At the ML-r2SCAN+rVV10 level, R-3m SrCN2(01-12) on Pnma SrCaGe(001) shows a shortest distance across of 2.5 Å.

According to ML-r2SCAN+rVV10, tetragonal niobium phosphide (001) on β′-TaRu (110) has a shortest distance across of 2.6 Å.